Calculated results with some random noise added

approximate HSE06 gives a complex of Nb on the Hf site and the O vacancy in m-HfO2 a binding energy of the complex formed via Nb_Hf(+1) + v_O(+2) → Nb_Hf–v_O(+3) of -0.29 eV.

approximate HSE06 gives substitutional Sb on the Sn site as a nearest neighbour of F at a site normally held by O in cassiterite (SnO2) a binding energy of the +2 complex of -0.64 eV.

approximate HSE06 predicts that a nearest-neighbor pair of Si replacing a Hf atom and a Si_Hf substitution in hafnon, HfSiO4 has a neutral-state association energy of 0.88 eV.

approximate r2SCAN predicts that mobile interstitial Mn carrying total charge +1 in silicon (unpaired electrons: 4) has a rate-limiting migration barrier (in all three dimensions) of 0.3 eV.

approximate HSE06 predicts that Cl on O's site next to a vacancy of Zr in monoclinic ZrO2 (remark: Cl_O–v_Zr(+1) can rearrange into a lower defect; the host may rearrange around Cl_O–v_Zr(+1); Cl_O–v_Zr can rearrange into a lower defect; the host may rearrange around Cl_O(+3); the host may rearrange around v_Zr(0); v_Zr can rearrange into a lower defect) has a binding energy (positive if they attract) (Fermi level at the host's own trapped hole's level) of 1.21 eV.

approximate HSE06 gives the nearest-neighbour configuration of C substituting for O and Mg substituting for Hf in Hf0.5Zr0.5O2 in hafnia's polar orthorhombic form, with Hf and Zr in alternate (001) planes (remark: the host may rearrange around C_O–Mg_Hf(+4); C_O–Mg_Hf(+4) may not be converged) a (+4/+2) level measured from the valence band maximum of 2.16 eV.

approximate HSE06 gives the Ca_Al-Hf_Al pair in wurtzite AlN in P63mc a thermodynamic +1/0 level above the valence band of 0.85 eV.

approximate HSE06 predicts that the N_O-N_O complex in orthorhombic Si2N2O has a +2/+1 level, VBM-referenced of 0 eV.

approximate HSE06 gives Y occupying one Ge site and Y on the Ge sublattice on neighbouring sites in quartz-type GeO2 (remark: Y_Ge–Y_Ge(-2) has rearranged away from the named sites; Y_Ge can rearrange into a lower defect) a binding energy (positive if they attract) (Y_Ge(-1) + Y_Ge(-1) → Y_Ge–Y_Ge(-2)) of -0.08 eV.

approximate HSE06 predicts that one C atom in place of a host Si atom next to the N interstitial in 4H-SiC (remark: C_Si–N_i(0) can rearrange into a lower defect; C_Si–N_i(-1) can rearrange into a lower defect; C_Si–N_i can rearrange into a lower defect) has a thermodynamic charge transition level (0/-1) from the valence band of 2.18 eV.

approximate HSE06 predicts that Al interstitial, q = +3 in zinc-blende GaAs has a kinetic barrier to long-range diffusion (in all three dimensions) of 0.28 eV.

approximate HSE06 predicts that P occupying one Si site and the Zr monovacancy on neighbouring sites in ZrSiO4 in I41/amd (remark: the host may rearrange around P_Si–v_Zr(+2); a lower state of P_Si–v_Zr(+2) may be missing; the host may rearrange around P_Si–v_Zr(+1); P_Si–v_Zr can rearrange into a lower defect) has a transition level above valence band (+2/+1) of 0.82 eV.

approximate HSE06 gives N substituting for O adjacent to a single Ge atom replacing La in hexagonal La2O3 (remark: the host may rearrange around Ge_La–N_O(-2)) a binding energy of the complex formed via Ge_La(-1) + N_O(-1) → Ge_La–N_O(-2) of 0.24 eV.

approximate HSE06 predicts that the first-neighbour pair formed by one P atom in place of a host Si atom and a vacancy on the Si sublattice in zinc-blende SiGe in F-43m (an ordered alloy) (remark: P_Si–v_Si(-1) can rearrange into a lower defect; P_Si–v_Si(-2) can rearrange into a lower defect; P_Si–v_Si can rearrange into a lower defect) has a ε(-1/-2) referenced to the valence band edge of 0.53 eV.

approximate HSE06 gives vacancy-mediated Ga_B (V_B partner) carrying total charge -3 in BN in F-43m (zinc-blende) a rate-limiting migration barrier (in all three dimensions) of 3.49 eV.

approximate r2SCAN gives interstitially diffusing La in charge state +3 in BAs in F-43m (zinc-blende) (remark: r2SCAN's barrier changed by -0.31 eV from the smaller supercell to the larger, so it may not be converged in the cell's size; The final single points moved r2SCAN's barrier by +0.19 eV, so it depends on the k-points, or on which electronic state a run finds) a long-range migration barrier (in all three dimensions) of 2.16 eV.

approximate HSE06 gives substitutional Mg on the Ga site paired with an interstitial H atom at nearest-neighbour distance in cubic GaP an association energy for Mg_Ga(-1) + H_i(-1) → Mg_Ga–H_i(-2) of 0.34 eV.

approximate HSE06 gives a nearest-neighbor pair of interstitial Ga and a C_O substitution in beta-Ga2O3 in C2/m a binding energy (positive if they attract) (between neutral defects) of 3.95 eV.

approximate r2SCAN gives interstitial F with charge -1 in TiO2 in I41/amd (anatase) a rate-limiting migration barrier (in all three dimensions) of 0.13 eV.

approximate HSE06 predicts that B on Be's site next to interstitial H in wurtzite BeO (remark: B_Be–H_i(-4) may not be converged) has a pair binding energy at total charge -4 of 0.73 eV.

approximate HSE06 gives a vacancy on the As sublattice as a nearest neighbour of the O_As substitutional defect in zinc-blende AlAs (remark: the host may rearrange around O_As–v_As(+1); the host may rearrange around O_As–v_As(0); O_As–v_As can rearrange into a lower defect) a thermodynamic +1/0 level above the valence band of 0.09 eV.

approximate HSE06 predicts that Al substituting for Y paired with a Hf atom occupying an Y site in bixbyite Y2O3 has a +2/+1 ionization level above the VBM of 0.47 eV.

approximate HSE06 predicts that Ga occupying one Si site adjacent to the C_O substitutional defect in alpha-quartz SiO2 in P3221 (remark: C_O–Ga_Si(+1) has rearranged away from the named sites; C_O–Ga_Si can rearrange into a lower defect) has a location of ε(+1/0) above the valence band edge of 4.09 eV.

approximate HSE06 gives the C_S-Re_Mo pair in 2H-MoS2 (remark: the donor level of Re_Mo is probably too deep) a binding energy with pair and constituents neutral of 1.01 eV.

approximate HSE06 gives Al replacing a Zn atom paired with a missing Zn atom in wurtzite ZnO an energy gain upon Al_Zn(+1) + v_Zn(-1) → Al_Zn–v_Zn(0) of 0.63 eV.

approximate HSE06 gives a complex of a V_Ge vacancy and interstitial Li in α-Ge (remark: the atom fills the vacancy) a binding energy (positive if they attract) (between neutral defects) of 1.35 eV.

approximate r2SCAN gives diffusing Ni interstitials with charge 0 in θ-Al2O3 a migration barrier (along [0 1 0]) of 0.02 eV.

approximate r2SCAN predicts that the interstitial Pt atom carrying total charge 0 in InP in F-43m (zinc-blende) has an energy barrier for diffusion (excluding formation) (in all three dimensions) of 0.97 eV.

approximate r2SCAN gives Ru migration by the vacancy mechanism in NiSi in Pnma (orthorhombic, on Ni's site, paired with a vacancy of Ni) a migration barrier (along [1 0 0]) of 3.04 eV.

approximate HSE06 predicts that a N atom occupying an O site next to a missing Sc atom in cubic Sc2O3 has a transition level above valence band (+2/+1) of 2.16 eV.

approximate HSE06 predicts that a single Al atom replacing Ga and the In monovacancy side by side in InGaZnO4 in P2/m (an ordered alloy) (remark: the host may rearrange around Al_Ga–v_In(0); Al_Ga–v_In can rearrange into a lower defect; the host may rearrange around v_In(0)) has a complex binding energy with E_F at the valence band's top of -0.29 eV.

approximate r2SCAN gives Ru atom at an interstitial site with charge +1 in tetragonal SrTiO3 (unpaired electrons: 1) (remark: The search reached its limit of time before it had tried every likely hop, so a lower path is likelier than usual; The lowest form's or the saddle's largest moves, in the smaller cell and then in HSE06, add up to over 0.8 Å, so HSE06's value is less sure) an energy barrier for diffusion (excluding formation) (in all three dimensions) of 1.83 eV.